These calculated values have been blurred a little, so none is exact

* garnet Y₃Al₅O₁₂, migration of the Au interstitial, +1 charge state: approximate DFT-r2SCAN migration barrier for 3D diffusion 0.9 eV
* bulk 2H-tungsten diselenide, migration of the Cl interstitial, -1 charge state: approximate DFT-HSE06 (remark: r2SCAN's barrier changed by -0.29 eV from the smaller supercell to the larger, so it may not be converged in the cell's size) 2D migration barrier in the (0 0 1) plane 1.56 eV
* hcp titanium, Si–vacancy pair moving on the Ti sublattice: approximate DFT-r2SCAN 2D migration barrier in the (0 0 1) plane 0.93 eV
* GaSb (gallium antimonide), migration of the Pd interstitial, neutral: approximate DFT-HSE06 migration barrier for 3D diffusion 0.26 eV
* Si (Fd-3m), Li migration by the interstitial mechanism, diamond-cubic, charge +1: approximate DFT-r2SCAN migration barrier for 3D diffusion 0.12 eV
* HfO2 (P21/c), Ta migration by the interstitial mechanism, monoclinic, charge +2, unpaired electrons: 1: approximate DFT-r2SCAN migration energy barrier along the [1 0 1] direction 2.41 eV
* SnO2 (P42/mnm), W migration by the vacancy mechanism, rutile, on Sn's site, paired with a vacancy of Sn, charge -2: approximate DFT-HSE06 migration energy barrier along the [0 0 1] direction 3.9 eV